Neural-network predictions for known or invented materials (not calculations):

| compound | space group | functional | interband ε2 (0.75 eV) |
|---|---|---|---|
| trigonal Zr₂PtGa₃ | #149 | ML-r2SCAN | 34.9 |
| monoclinic La₃Al₉In₄Sn₃Rh₅ | #12 | ML-r2SCAN | 34.9 |
| tetragonal Hf₂InGa₂ | #127 | ML-r2SCAN | 33.3 |
| LaPt2BiP | P21/m | ML-r2SCAN | 32.9 |
| Sc2Rh4Al3 | Cmce | ML-r2SCAN | 52 |
| hexagonal Lu₄Bi₂SbSe | #189 | ML-r2SCAN+rVV10 | 7.9 |
| Cu3MgS4 | P-43m | ML-r2SCAN | 14.5 |
| monoclinic La₂Ga₂Si | #12 | ML-r2SCAN | 31.5 |
| hexagonal Au₂In₂Sn | #194 | ML-r2SCAN | 50.4 |
| monoclinic GaFe₃Co₃Ir₃Rh₂ | #10 | ML-r2SCAN | 48.5 |
| Hf3CuPt2In2Ag | Amm2 | ML-r2SCAN | 19.5 |
| tetragonal Y₇Al₄Ga₁₂Pd₈ | #99 | ML-r2SCAN | 44.5 |
| Hf2CrRh | P4/mmm | ML-r2SCAN | 42.3 |
| tetragonal Hf₂AlBi | #123 | ML-r2SCAN | 32.2 |
| monoclinic Sr₃Ag₄In₂ | #12 | ML-r2SCAN | 47.2 |
| triclinic MgTi₆N | #2 | ML-r2SCAN | 42.6 |
| tetragonal YAu₂Zn₂ | #123 | ML-r2SCAN | 47.0 |
| orthorhombic Sr₄Sb₂Pd₉Au₃ | #36 | ML-r2SCAN | 37.7 |
| triclinic Y₈SiSn₆Ge₂Bi₂Pt₃ | #2 | ML-r2SCAN | 33.5 |
| Ca4RuGa | C2/c | ML-r2SCAN | 39.2 |
| tetragonal CuAl₂Se₄ | #121 | ML-r2SCAN | 4.47 |
| orthorhombic HfSc₆In₆CoSi | #46 | ML-r2SCAN | 40.0 |
| tetragonal CaLa₂SnN | #123 | ML-r2SCAN+rVV10 | 12.2 |
| Nb4AlInHg2Bi2 | P-3m1 | ML-r2SCAN+rVV10 | 37.3 |